Predictions of a model fitted to DFT:

1. amorphous Co-Fe-Hf (18 at.% Fe and 7 at.% Hf, balance Co): ML-r2SCAN meta-GGA (remark: a learned potential made the glass; the modulus is about 15% above a fully relaxed glass's) Young's modulus (Y) 156 GPa